Formula  Symmetry  System  Theory  Tensile surface stress averaged over directions [N/m]
SrSi2B2O8  Pnma  (101) surface  ML-r²SCAN  -0.1
rhombohedral potassium terbium selenide (KTbSe2)  R-3m  (10-11) surface plane  ML-r2SCAN+rVV10  0.3
monoclinic Y6GeS5(010)  C2/m  -  ML-r²SCAN  0.9
orthorhombic calcium cadmium mercury oxide (CaCd8HgO10)  Pnna  (210) surface plane  ML-r²SCAN  2.0
Ta3Rh  Pm-3n  (111) surface  ML-r²SCAN  3.0
orthorhombic Hf3FN2(010)  Immm  -  ML-r²SCAN  2.8
tetragonal Sc-Mg-Cu compound Sc2MgCu2(100)  P4/mbm  -  ML-r²SCAN  0.7
tetragonal strontium sodium oxide (SrNa2O4)  I41/a  (001) surface plane  ML-r²SCAN  1.1